Surrogate-model predictions

Task: estimate the ML-estimated r2SCAN+rVV10 result for Ga2Se3 (010) with a ScPd3 (110) overlayer (remark: this method failed a lab check: work of separation).
Answer: separation work 2.05 J m⁻²